# ML estimates for possibly hypothetical materials

Crystal	Symmetry	Case	Method	Remark	Result
monoclinic ordered Bi2Se0.5Te2.5	C2/m	point defect H_i	ML-r²SCAN with HSE06 band edges	further charges may be stable	(0/+1) charge transition level below the CBM 0.00 eV
rhombohedral Re2NiBa4O12	R-3m	-	ML-r²SCAN+U	-	largest phonon frequency in the Brillouin zone 856 cm-1
tetragonal BiLa5Te4	I4/mmm	-	ML-r²SCAN+rVV10	-	absorptive part ε_2 of the complex permittivity for 633 nm light 4.9
Ga2Se3(010) with a ZrSi2(010) overlayer	-	-	ML-r²SCAN+rVV10	-	shortest interatomic distance across the interface 2.53 angstrom
rhombohedral SmBr2F	R3m	-	ML-r²SCAN	-	elastic constant C44 10.3 GPa
triclinic C5H11IN2OSe	P-1	-	ML-r²SCAN+rVV10	-	predicted slope of E_g versus the natural logarithm of volume 0.58 eV
cubic TiSb3	Fm-3m	-	ML-r²SCAN	-	magnetic moment per atom 0.000 μB per atom
monoclinic HfZr2S6	C2/m	-	ML-r²SCAN+rVV10 shifted to the HSE06 gap	-	photon energy hν at the 1 per micron onset of direct absorption 2.39 eV
Th3FeCo2B12	Pmmn	-	ML-r²SCAN	-	electronic DOS g(E_F) 0.294 per eV per atom
hexagonal CdSe	P6_3mc	-	ML-r²SCAN shifted to the HSE06 gap	-	index of refraction for c-polarized light (589 nm) 2.67
GaAs–In0.125Al0.875As0.9375Sb0.0625 heterointerface on GaAs0.875P0.125(001)	-	-	ML-HSE06+SOC	-	predicted band gap of In0.125Al0.875As0.9375Sb0.0625 1.62 eV
monoclinic Ru2Ba2As2N	C2/m	-	ML-r²SCAN	-	first (lowest) plasmon energy 12.5 eV
V3B4(001) with a Ni3S2(10-11) overlayer	-	-	ML-r²SCAN+rVV10	-	Φ(Ni3S2) − Φ(V3B4) 0.67 eV
tetragonal HfPtZrO6	P4_2nm	-	ML-r²SCAN+U shifted to the HSE06 gap	-	ordinary-ray index of refraction at a wavelength of 589 nm 2.30
orthorhombic CdZr3C	Cmcm	-	ML-HSE	-	magnetic moment per atom 0.000 μB per atom
tetragonal Ga4Au3MgLa2	P-4m2	-	ML-r²SCAN	-	mean sound velocity v_m 2.30 km s⁻¹